Estimates for ideal, clean interfaces

ML-estimated r²SCAN+rVV10 predicts that Cmcm BaPd(111) on P63/mmc Lu(10-10) has an interfacial work of separation of 1.97 J/m2.
ML-estimated r²SCAN+rVV10 gives Pnma LaAsTe(001) on P63mc ZnS(10-10) an interfacial work of separation of 0.73 J/m2.
ML-estimated r²SCAN+rVV10 gives cubic LaSe(100)/hexagonal BeO(10-10) (remark: this method failed a lab check: work of separation) an interfacial work of separation of 1.23 J/m2.
ML-estimated r²SCAN+rVV10 predicts that cubic LaPt2(111)/cubic BaO(100) (remark: this method failed a lab check: work of separation) has an interfacial work of separation of 1.01 J/m2.
ML-estimated r²SCAN+rVV10 predicts that cubic Ta(111)/orthorhombic AgCuS(001) (remark: this method failed a lab check: work of separation) has an interfacial work of separation of 3.81 J/m2.
ML-estimated r²SCAN+rVV10 predicts that hexagonal ThNi2(0001)/orthorhombic Zr2Se(010) has an interfacial work of separation of 3.49 J/m2.
ML-estimated r²SCAN+rVV10 gives monoclinic MoO2(10-1)/trigonal AgScSe2(10-12) (remark: this method failed a lab check: work of separation) an interfacial work of separation of 1.03 J/m2.
ML-estimated r²SCAN+rVV10 predicts that Fd-3m ZrMo2(110) on Fm-3m BaF2(110) (remark: this method failed a lab check: work of separation) has an interfacial work of separation of 1.25 J/m2.
ML-estimated r²SCAN+rVV10 gives cubic Fe3O4(100)/cubic C(100) (remark: this method failed a lab check: work of separation) an interfacial work of separation of 4.41 J/m2.
ML-estimated r²SCAN+rVV10 predicts that Imm2 Cu2GeTe3(121) on P63/mmc Cr2AlC(0001) has an interfacial work of separation of 2.85 J/m2.
ML-estimated r²SCAN+rVV10 predicts that cubic YP(100)/SiC(110) [F-43m] (remark: this method failed a lab check: work of separation) has an interfacial work of separation of 1.24 J/m2.
ML-estimated r²SCAN+rVV10 predicts that hexagonal Ru2B3(10-12)/tetragonal Hf3Ge2(100) has an interfacial work of separation of 4.73 J/m2.
ML-estimated r²SCAN+rVV10 predicts that rhombohedral In6WO12(0001)/cubic Li3Sb(111) has an interfacial work of separation of 1.14 J/m2.
ML-estimated r²SCAN+rVV10 gives tetragonal CaO2(001)/cubic TlCl(100) an interfacial work of separation of 0.23 J/m2.
ML-estimated r²SCAN+rVV10 predicts that hexagonal WC(11-20)/cubic NdB6(111) has an interfacial work of separation of 3.4 J/m2.
ML-estimated r²SCAN+rVV10 gives Fm-3m Rh(100) on Fd-3m PrPt2(110) an interfacial work of separation of 4.21 J/m2.
ML-estimated r²SCAN+rVV10 predicts that I4/mcm CuAl2(110) on P63/mmc Lu(0001) has an interfacial work of separation of 2.94 J/m2.
ML-estimated r²SCAN+rVV10 predicts that cubic Pt(100)/cubic ScSb(100) has an interfacial work of separation of 3.3 J/m2.
ML-estimated r²SCAN+rVV10 gives rhombohedral NiS(02-21)/cubic PtAs2(110) (remark: this method failed a lab check: work of separation) an interfacial work of separation of 1.5 J/m2.
ML-estimated r²SCAN+rVV10 predicts that cubic PrPt2(110)/W(110) [Im-3m] has an interfacial work of separation of 4.08 J/m2.
ML-estimated r²SCAN+rVV10 predicts that cubic NbIr3(111)/cubic Sc3InN(111) has an interfacial work of separation of 4.35 J/m2.
ML-estimated r²SCAN+rVV10 gives hexagonal BeO(10-10)/trigonal CaI2(0001) an interfacial work of separation of 0.26 J/m2.
ML-estimated r²SCAN+rVV10 predicts that cubic Cs(100)/cubic TaN(100) has an interfacial work of separation of 0.44 J/m2.
ML-estimated r²SCAN+rVV10 gives Im-3m Fe(110) on P-421c Pd4Se(100) an interfacial work of separation of 3.75 J/m2.